Within ML-r²SCAN, a (10-11) slab of thallium tungsten selenide TlW6Se8 (space group R-3) is found to have an E_ads(Cl) from r2SCAN of -0.8 eV.